Estimates for ideal, clean interfaces

With ML-r²SCAN+rVV10, we obtain for a TaIr3(100)/LaMg2(100) stack a work of separation of 3.9 J/m².
With ML-r²SCAN+rVV10, we obtain for a NiSi(001)/LiPb(11-20) stack a work of separation of 1.53 J/m².
Calculations on a Ta2Te3(20-1)/ferroelectric orthorhombic ZrO2(100) stack with ML-r²SCAN+rVV10 (remark: this method failed a lab check: work of separation) yield a work of separation of 0.31 J/m².
With ML-r²SCAN+rVV10, we obtain for P63/mmc Re(10-11) on P63/mmc C(0001) a work of separation of 0.99 J/m².
With ML-r²SCAN+rVV10, we obtain for R-3m Y2C(0001) on P6322 Ni3N(0001) a work of separation of 4.17 J/m².
Calculations on Ga(010) on IrO2(110) (rutile structure) with ML-r²SCAN+rVV10 (remark: this method has passed no lab check, and failed one on pairs that react) yield a work of separation of 2.61 J/m².
With ML-r²SCAN+rVV10, we obtain for I4/mcm Mo2B(001) on P4/mmm CoPt(001) a work of separation of 5.68 J/m².
With ML-r²SCAN+rVV10, we obtain for P63/mmc PtSb(10-11) on Cmcm VB(010) a work of separation of 3.9 J/m².
With ML-r²SCAN+rVV10, we obtain for a Pt(110)/K2PtCl6(110) stack (remark: this method failed a lab check: work of separation) a work of separation of 0.87 J/m².
Calculations on a Bi2Ru2O7(110)/ScNbO4(110) stack with ML-r²SCAN+rVV10 (remark: this method failed a lab check: work of separation) yield a work of separation of 2.29 J/m².
Calculations on a Sr3Ti2O7(001)/AlP(100) stack with ML-r²SCAN+rVV10 yield a work of separation of 1.71 J/m².
With ML-r²SCAN+rVV10, we obtain for a ScAl3(111)/Ti3InN(100) stack a work of separation of 2.68 J/m².
With ML-r²SCAN+rVV10, we obtain for Pm-3m PrMg(100) on P4/nmm CuMnAs(001) a work of separation of 2.74 J/m².
Calculations on I41/amd WB(001) on P4/nmm NdOBr(001) with ML-r²SCAN+rVV10 (remark: this method failed a lab check: work of separation) yield a work of separation of 0.26 J/m².
Calculations on Pm-3m ThTe(110) on Fm-3m CdF2(110) with ML-r²SCAN+rVV10 (remark: this method failed a lab check: work of separation) yield a work of separation of 1.99 J/m².
Calculations on Pnnm Zr2Se(010) on F-43m TmNiSb(110) with ML-r²SCAN+rVV10 (remark: this method failed a lab check: work of separation) yield a work of separation of 2.27 J/m².